Predictions of a model fitted to DFT for known or invented materials (not calculations)

| compound | symmetry | case | theory | remark | result |
|---|---|---|---|---|---|
| NaBa2BiSe | P63/mmc, hexagonal | - | ML-r2SCAN+rVV10 | - | Tr(κL)/3 of the isotopically pure material at 300 K (BTE, r2SCAN functional) 1.38 W m⁻¹ K⁻¹ |
| RhGeTe | Pbca | Cu on Te's site, in the growth that favours it most | ML-r2SCAN with HSE06 band edges | further charges may be stable | formation energy (EF = Eg/2) 2.14 eV |
| ReCa on amorphous HfO2 | - | - | ML-r²SCAN | a learned potential made the glass | work of separation W_sep without relaxation 2.74 J/m2 |
| Rb4U4CO16 | P3 | - | ML-HSE | - | predicted VBM–CBM gap 3.55 eV |